Estimated by a model fitted to DFT

| Crystal | Functional | Remark | Ideal work of separation (W_sep) [J m⁻²] |
|---|---|---|---|
| hexagonal Be(0001) on cubic PrMg(100) | ML-r²SCAN+rVV10 | - | 2.3 |
| hexagonal Ti(10-11) on orthorhombic Al₄CO₄(010) | ML-r²SCAN+rVV10 | this method failed a lab check: work of separation | 2 |
| tetragonal Ta₂Si(211) on trigonal Nd₂O₃(0001) | ML-r²SCAN+rVV10 | this method failed a lab check: work of separation | 1.8 |
| Pnnm Pd2B(010) on Imma BaAg2(011) | ML-r²SCAN+rVV10 | - | 2 |
| tetragonal BaTiO₃(210) on monoclinic Ga₂O₃(100) | ML-r²SCAN+rVV10 | - | 0.9 |
| rhombohedral Ni₃C(01-12) on cubic Na(111) | ML-r²SCAN+rVV10 | - | 1.7 |
| cubic Pd(110) on tetragonal BiOCl(001) | ML-r²SCAN+rVV10 | this method failed a lab check: work of separation | 0.8 |
| hexagonal AlTi₄N₃(0001) on cubic Yb(111) | ML-r²SCAN+rVV10 | - | 2.6 |